Ru in #194, dilute Mn dopant / ML-DFT-r2SCAN / heat of solution from its element 0.14 eV